Formula & Symmetry & System & Theory & Δμ$_{tot}$ [μ_B] \\
\hline
NiRhPtZn & F$\bar{4}$3m & V$_\text{Zn}^{×}$ defect, Zn-rich & ML-DFT-r2SCAN & 0.46 \\